ML-r2SCAN predicts that Ni2CdCu [Cmmm] has a daylight through a 10 nm film of 29.4 %.
ML-r2SCAN gives AsPt3AuB [R3] a daylight through a 10 nm film of 22.2 %.
ML-r2SCAN gives InZnHfTi [Pmmm] a daylight through a 10 nm film of 27.8 %.
ML-r2SCAN gives La2Au4Sn3Cu [P-4m2] a daylight through a 10 nm film of 25.1 %.
ML-r2SCAN gives CrV4Ru5 [P4/mmm] a daylight through a 10 nm film of 10.1 %.
ML-r2SCAN+rVV10 predicts that NiBa2P2 [F222] has a daylight through a 10 nm film of 46.9 %.
ML-r2SCAN predicts that Rh5GaZn4 [P4/mmm] has a daylight through a 10 nm film of 30.6 %.
ML-r2SCAN gives Pt2SnNiGa2Sc14 [P4/mmm] a daylight through a 10 nm film of 30.4 %.
ML-r2SCAN predicts that TiHf2RbN4 [R3m] has a daylight through a 10 nm film of 78.9 %.
ML-r2SCAN predicts that Sb2TiMn [F-43m] has a daylight through a 10 nm film of 26.3 %.
ML-r2SCAN predicts that SnNb6Ag5 [Immm] has a daylight through a 10 nm film of 22.4 %.
ML-r2SCAN+rVV10 gives SnLa4Se3 [I4/mmm] a daylight through a 10 nm film of 49.9 %.
ML-r2SCAN predicts that Ga3CoSc [Pm-3m] has a daylight through a 10 nm film of 21.6 %.
ML-r2SCAN predicts that AgNi8La3 [R3m] has a daylight through a 10 nm film of 20.9 %.
ML-r2SCAN predicts that Au2NiZr6 [P-62m] has a daylight through a 10 nm film of 22.3 %.
ML-r2SCAN predicts that Ag2La2Pt [Cmcm] has a daylight through a 10 nm film of 40.7 %.
ML-r2SCAN predicts that IrBe2La4 [R-3m] has a daylight through a 10 nm film of 28.1 %.
ML-r2SCAN gives Au4W2Pd4GaLa [P2/m] a daylight through a 10 nm film of 21.9 %.
ML-r2SCAN gives Sr3DyCoCu2As6 [Pmm2] a daylight through a 10 nm film of 42.5 %.
ML-r2SCAN predicts that La6RuGa5 [Cmmm] has a daylight through a 10 nm film of 18.7 %.
ML-r2SCAN gives PtMoZrAg [P4mm] a daylight through a 10 nm film of 15.7 %.
ML-r2SCAN gives HfAl4 [I4/m] a daylight through a 10 nm film of 13.0 %.
ML-r2SCAN gives GaCo3La4 [P4/mmm] a daylight through a 10 nm film of 18.1 %.
ML-r2SCAN predicts that Pt4RuW5 [P4/mmm] has a daylight through a 10 nm film of 14.2 %.